Machine-learning estimates, not calculations

Calculations on a film of Ti2AlN(0001) on HfB2(10-11) with ML-estimated r2SCAN+rVV10 yield a work of separation per unit area of 4.38 J m⁻². Calculations on Fm-3m PaAs(100) on P-6m2 MoP(0001) with ML-estimated r2SCAN+rVV10 yield a work of separation per unit area of 3.94 J m⁻². With ML-estimated r2SCAN+rVV10, we obtain for P63/mmc Dy(10-11) on Fm-3m TiN(100) a work of separation per unit area of 2.32 J m⁻². Calculations on the interface between Ni(001) and ZrC(001) (rock salt structure) with ML-estimated r2SCAN+rVV10 (remark: this method has passed no lab check, and failed one on pairs that react) yield an interface separation energy of 3.34 J m⁻². With ML-estimated r2SCAN+rVV10, we obtain for P63/mmc Tb(0001) on P-3m1 SrMg2Sb2(0001) (remark: this method failed a lab check: work of separation) a work of separation per unit area of 1.7 J m⁻². With ML-estimated r2SCAN+rVV10, we obtain for a film of Ta3B2(110) on Cr2AlC(0001) a work of separation per unit area of 5.33 J m⁻². Calculations on a film of SrMg2Sb2(0001) on GaF3(0001) with ML-estimated r2SCAN+rVV10 yield a work of separation per unit area of 2.1 J m⁻². Calculations on a film of VIr3(110) on InSb(110) with ML-estimated r2SCAN+rVV10 (remark: this method failed a lab check: work of separation) yield a work of separation per unit area of 2.99 J m⁻². Calculations on a film of NbB(010) on tetragonal MoO2(100) with ML-estimated r2SCAN+rVV10 yield a work of separation per unit area of 3.31 J m⁻². With ML-estimated r2SCAN+rVV10, we obtain for P6222 NbGe2(0001) on Pm-3m Ni3Ge(100) a work of separation per unit area of 4.81 J m⁻². With ML-estimated r2SCAN+rVV10, we obtain for a film of Nb2GaC(0001) on Ge4As2Te7(0001) (remark: this method failed a lab check: work of separation) a work of separation per unit area of 2.3 J m⁻². Calculations on a film of NbTe2(20-1) on Nb(100) with ML-estimated r2SCAN+rVV10 yield a work of separation per unit area of 2.48 J m⁻².